Estimated by a model fitted to DFT

rutile SnO2 (space group P42/mnm), Zn on Sn's site next to interstitial Na | estimated HSE06 | fixed-charge binding energy (q = 0): 0.99 eV
β-Si3N4 (space group P63/m), Hf on Si's site next to La on Si's site | estimated HSE06 (remark: shallow levels aren't counted) | -1/-2 ionization level above the VBM: 5.02 eV
zinc-blende GaP (space group F-43m), Y on Ga's site next to interstitial H | ML-estimated HSE06 | binding energy (positive if they attract) (between neutral defects): 0.24 eV
monoclinic ZrO2 (space group P21/c), P-on-Zr substitution with an interstitial O atom as its nearest neighbour | ML-HSE06 | stabilization energy of the pair in P_Zr(+1) + O_i(0) → P_Zr–O_i(+1): 0.47 eV
Si, Ca substituting Si and migrating via a Si vacancy with charge 0, diamond-cubic | ML-HSE06 | migration barrier: 2.55 eV
ZnSe, interstitial Sn atom in the 0 charge state, zinc-blende | surrogate r2SCAN | migration barrier: 0.74 eV
wurtzite ZnO, complex of iron on the zinc site and sulfur on the oxygen site | surrogate HSE06 | fixed-charge binding energy for Fe_Zn(+2) + S_O(0) → Fe_Zn–S_O(+2): 0.1 eV
baddeleyite-type HfO2, Ba_Hf substitutional defect and an extra Ni atom between lattice sites side by side | ML-predicted HSE06 | binding energy of the complex formed via Ba_Hf(0) + Ni_i(+3) → Ba_Hf–Ni_i(+3): 0.35 eV
bixbyite In2O3, bromine replacing an oxygen atom paired with calcium on the indium site | surrogate HSE06 | neutral binding energy: 2.61 eV
hafnon, HfSiO4, single Si atom replacing Hf and the O_Hf substitutional defect on neighbouring sites | ML-estimated HSE06 | energy gain upon O_Hf(-4) + Si_Hf(-1) → O_Hf–Si_Hf(-5): 0.47 eV
ZB InP, calcium on the indium site next to selenium replacing a phosphorus atom | ML-estimated HSE06 | binding energy (positive if they attract) (Ca_In(-1) + Se_P(+1) → Ca_In–Se_P(0)): 0.55 eV
GaN, Mn_int [+3], wurtzite | ML-r2SCAN | long-range migration barrier: 1.35 eV
Ru (space group P63/mmc), K on the Ru site paired with a Ru vacancy, hcp | estimated r2SCAN | migration enthalpy: 2.59 eV
Al2O3 (space group C2/m), Se on the O site paired with a O vacancy carrying total charge +2, θ-phase | ML-estimated HSE06 | energy barrier for diffusion (excluding formation): 2.63 eV
Cu2O (space group Pn-3m), Br migration by the interstitial mechanism, cuprite, charge +1 | surrogate HSE06 | activation energy for migration: 0.43 eV
In0.5Ga0.5As, with In and Ga in alternate (001) planes (the real alloy is mostly random), nearest-neighbor pair of a Si_As substitution and Be at a Ga site | ML-predicted HSE06 (remark: shallow levels aren't counted) | energy of the +1/0 transition above the valence band top: 0.05 eV
α-quartz SiO2, P at a site normally held by Si and one Se atom in place of a host O atom side by side | surrogate HSE06 | stabilization energy of the pair in P_Si(+1) + Se_O(+1) → P_Si–Se_O(+2): -1.09 eV
3C-SiC, interstitial K next to interstitial N | estimated HSE06 | fixed-charge binding energy for K_i(+1) + N_i(0) → K_i–N_i(+1): 0.61 eV
GaAs (space group F-43m), interstitial W atoms, q = +1, zinc-blende | ML-estimated r2SCAN | migration barrier: 1 eV
Hf0.5Zr0.5O2 in hafnia's polar orthorhombic form, with Hf and Zr in alternate (001) planes, 1NN complex of Ta on the Zr sublattice with substitutional Mg on the Hf site | ML-HSE06 (remark: shallow levels aren't counted) | -2/-3 level below the conduction band minimum: 0.18 eV
wurtzite AlN, Be at a site normally held by Al next to substitutional Sc on the Al site | ML-estimated HSE06 | binding energy of the pair in charge state -1: 0.1 eV
zircon, ZrSiO4, complex of B on the Si site and a missing Si atom | surrogate HSE06 (remark: shallow levels aren't counted) | -2/-4 level relative to the VBM: 3.26 eV
β-Ga2O3, complex of Hf at a Ga site and Se in place of one O atom | ML-estimated HSE06 | association energy for Hf_Ga(+1) + Se_O(+2) → Hf_Ga–Se_O(+3): -0.99 eV
bulk 2H-WS2, Na on W's site next to interstitial H | ML-predicted HSE06 (remark: shallow levels aren't counted) | CBM-referenced depth of ε(-1/-2): 0.94 eV